Estimated by a model fitted to DFT

Calculations on vanadium (V, which isn't a vacancy) on Si's site next to interstitial vanadium (V, which isn't a vacancy) in 4H-SiC (P63mc) with ML-HSE (remark: shallow levels aren't counted) yield a (1+/0) charge transition level below the CBM of 1.4 eV.
Calculations on an interstitial Cu atom neighboring Hf incorporated on the Al sublattice in sapphire (Al2O3) with ML-predicted HSE (remark: shallow levels aren't counted) yield a (4+/3+) charge transition level above the VBM of 0.37 eV.